Surrogate-model predictions (not calculations):

When trigonal MnGdSbO₆ (P312, #149) is calculated with ML-HSE06 hybrid DFT, the estimated bandgap is 4.2 eV.
When monoclinic Pd₂CdNa₂O₆ (C2/m, #12) is calculated with ML-HSE06 hybrid DFT, the estimated bandgap is 2.7 eV.
When triclinic TaHfBa₂RbO₇ (P1̄, #2) is calculated with ML-DD-r2SCANH with spin-orbit coupling, the estimated bandgap is 5.5 eV.
We ran ML-HSE06 hybrid DFT on triclinic SnBaSb₂S₆ (P1̄, #2) and found that its estimated bandgap is 1.9 eV.
We ran ML-HSE06 hybrid DFT on La3AgIrN2Cl7 (P1) and found that its estimated bandgap is 3.1 eV.
We ran ML-HSE06 hybrid DFT on LaErCl6 (C2) (remark: 4f levels left out) and found that its estimated bandgap is 6.1 eV.
When tetragonal CrNi₂Se₄ (P4₁22, #91) is calculated with ML-HSE06 hybrid DFT, the estimated bandgap is 0.0 eV.
We ran ML-HSE06 hybrid DFT on tetragonal CrLaSbO₆ (P4₂nm, #102) and found that its estimated bandgap is 2.4 eV.
When monoclinic Sc₂Ca₉LiI₃O₁₈ (C2/c, #15) is calculated with ML-HSE06 hybrid DFT, the estimated bandgap is 3.0 eV.
We ran ML-HSE06 hybrid DFT on rhombohedral Co₂Ga₂EuO₇ (R32, #155) and found that its estimated bandgap is 0.4 eV.
We ran ML-HSE06 hybrid DFT on Ca2TiFeTeO8 (C2/m) and found that its estimated bandgap is 2.1 eV.
We ran ML-HSE06 hybrid DFT on triclinic C₁₉H₁₇NO₂ (P1̄, #2) and found that its estimated bandgap is 3.4 eV.
We ran ML-DD-RSH-CAM with spin-orbit coupling on rhombohedral Cd₄RbP₃ (R3̄m, #166) and found that its estimated bandgap is 0.7 eV.
When orthorhombic CdCaC₂N₄ (I2₁2₁2₁, #24) is calculated with ML-HSE06 hybrid DFT, the estimated bandgap is 4.1 eV.
When triclinic CuSc₄Li₂RbTe₅S₅ (P1, #1) is calculated with ML-HSE06 hybrid DFT, the estimated bandgap is 0.8 eV.
When orthorhombic Ga₄Sr₃O₉ (Cmm2, #35) is calculated with ML-HSE06 hybrid DFT, the estimated bandgap is 4.5 eV.
We ran ML-HSE06+D3 on tetragonal Cu₂AgGeSe₄ (I4̄, #82) and found that its estimated bandgap is 0.0 eV.
When orthorhombic SnAs₂O₇ (P2₁2₁2₁, #19) is calculated with ML-HSE06 hybrid DFT, the estimated bandgap is 4.6 eV.
When triclinic Cu₂Ag₃O₈ (P1̄, #2) is calculated with ML-HSE06 hybrid DFT, the estimated bandgap is 0.2 eV.
When SrCa2Ni3Ir3 (P2) is calculated with ML-HSE06 hybrid DFT, the estimated bandgap is 0.0 eV.
When rhombohedral AuNdTl₂S₃ (R3̄, #148) is calculated with ML-HSE06 hybrid DFT (remark: 4f levels left out), the estimated bandgap is 1.8 eV.
When hexagonal Y₃LaPbGe₃O₁₃ (P6₃, #173) is calculated with ML-HSE06 hybrid DFT, the estimated bandgap is 5.2 eV.
When orthorhombic Pd₃Ag₂Cs₇I₂₁ (Cmmm, #65) is calculated with ML-HSE06 hybrid DFT, the estimated bandgap is 0.5 eV.
When rhombohedral ordered Mg₀.₈Zn₀.₂S (R3m, #160) is calculated with ML-HSE06+D3, the estimated bandgap is 3.9 eV.